Estimated by a model fitted to DFT

2H-WSe2 (P63/mmc), complex of germanium in place of one tungsten atom and nitrogen at a selenium site by ML-predicted HSE06 → binding energy with pair and constituents neutral -0.05 eV
diamond-cubic Ge (Fd-3m), Co_Ge-Te_Ge complex by estimated HSE06 → binding energy (positive if they attract) (Fermi level at mid-gap) 0.96 eV
SiC (F-43m), vacancy-assisted S on Si sites (with V_Si) [-1], 3C by surrogate r2SCAN → migration barrier 4.1 eV
zinc-blende GaAs (F-43m), Se on As's site next to a vacancy of Ga by surrogate HSE06 → neutral binding energy 2.01 eV
bulk 2H-WS2, substitutional tantalum on the tungsten sublattice beside calcium in place of one tungsten atom by estimated HSE06 → binding energy (Fermi level at mid-gap) -0.5 eV
rutile GeO2, Al in place of one Ge atom paired with interstitial Ni by ML-HSE06 → binding energy of the neutral pair 3.5 eV
wurtzite AlN, complex of an extra, interstitial N atom and a Na_i interstitial by ML-HSE06 → binding energy (positive if they attract) (between neutral defects) 4.12 eV
Cu2O, Al_int^+3, cuprite by surrogate r2SCAN → hopping barrier for long-range diffusion 0.74 eV